README: all listed values are machine-learned estimates of what the stated method would give and should not be cited as calculations or measurements. Some random noise has been added.

As for one Al atom in an interstitial position as a nearest neighbour of a single W vacancy in bulk 2H-WS2 (remark: all defects neutral), the pairwise binding energy with ML-predicted HSE06 comes out at 3.8 eV.
Density functional theory with ML-predicted HSE06 puts the defect binding energy (pair and separate parts all uncharged, positive means bound) for a single F interstitial adjacent to the H-on-O substitution in wurtzite BeO at 4.6 eV.
The entry for a defect pair in La2O3 with a single Na atom replacing La next to one Cu atom in an interstitial position records the ML-predicted HSE06 neutral binding energy (referenced to the two isolated neutral defects, positive if pairing is favoured) as 4.7 eV.
Evaluating the pair binding energy (neutral charge states, negative if unbound) for Be substituting for Ga directly beside a single Fe interstitial in InGaZnO4 with ML-predicted HSE06 gives 3.7 eV.
The entry for a defect pair in fluorite CaF2 with one Co atom in place of a host Ca atom next to an interstitial Mn atom (remark: all defects neutral) records the ML-predicted HSE06 binding energy as 3.3 eV.
If ML-predicted HSE06 is used for one Zn atom in an interstitial position paired with H substituting for O at nearest-neighbour distance in La2O3, the resulting binding energy (drop in energy from two distant neutral defects to one neutral pair) is 2.87 eV.
For reference, the ML-predicted HSE06 neutral-pair binding energy (positive when the pair is more stable than its separate neutral parts) for substitutional Fe on the Sc site with one Zr atom in an interstitial position as its nearest neighbour in Sc2O3 is 4.9 eV.
Turning to the 1NN complex of Na on the Al sublattice with one Ni atom in place of a host Al atom in AlAs, the ML-predicted HSE06 complex binding energy (sum of the two neutral formation energies minus that of the neutral pair) amounts to 0.75 eV.
Within the ML-predicted HSE06 approximation, the pair dissociation energy (energy needed to split the neutral pair into isolated neutral defects) for a single Na interstitial with a single Na interstitial as its nearest neighbour in BeO (P63mc) takes the value about 2.48 eV.
Next is substitutional Ca on the B site and one Li atom in place of a host B atom in adjacent positions in the BN (F-43m) lattice, where ML-predicted HSE06 puts the binding energy (separated minus paired, all defects neutral) at 0.3 eV.
Using ML-predicted HSE06, we find that the pair dissociation energy (energy needed to split the neutral pair into isolated neutral defects) for the nearest-neighbour pair of an extra Cr atom between lattice sites and As occupying one O site in α-quartz SiO2 is 4.7 eV.
The ML-predicted HSE06 result for the neutral-pair binding energy of Cr occupying one Al site with interstitial Ag as its nearest neighbour in LaAlO3 (R-3c) is about 0.72 eV.
In ML-predicted HSE06, the pairwise binding energy associated with the O monovacancy as a nearest neighbour of the Zn_La substitutional defect in hexagonal La2O3 (remark: all defects neutral) is 3.7 eV.
The neutral binding energy (referenced to the two isolated neutral defects, positive if pairing is favoured) that ML-predicted HSE06 assigns to Br substituting for O and Cl at a site normally held by O in adjacent positions in the rutile GeO2 lattice is -0.1 eV.
As for a single S atom replacing O and Pt at an interstitial site in adjacent positions in the hafnon, HfSiO4 lattice, the binding energy (cost of moving the two defects far apart, all species neutral) with ML-predicted HSE06 comes out at 1.4 eV.
Turning to one N atom in an interstitial position and the Sb_C substitutional defect side by side in diamond (remark: all defects neutral), the ML-predicted HSE06 defect-defect binding energy amounts to 3.87 eV.
Note on the nearest-neighbour pair of N occupying one As site and the Te_As substitutional defect in GaAs: neutral binding energy (referenced to the two isolated neutral defects, positive if pairing is favoured) with ML-predicted HSE06 is 0.8 eV.
For a system consisting of the Ti_Ce substitutional defect as a nearest neighbour of a single Al interstitial in CeO2, the ML-predicted HSE06 pair binding strength (energy by which the neutral pair lies below its separate neutral constituents) is about 2.3 eV.
